Compound  Space group  Method  Hole effective mass m_h* [m₀]
Rb2LiAg3F12  R-3  ML-r2SCAN  10.0